Q: What does ML-r2SCAN meta-GGA give for Ru4Ni2N [Fd-3m]?
A: The fraction of incident sunlight absorbed by an opaque specimen is 28 %.

Task: estimate the ML-r2SCAN meta-GGA result for Co21Sn2C6 [Fm-3m].
Answer: visible light transmittance of a 10 nm film 23 %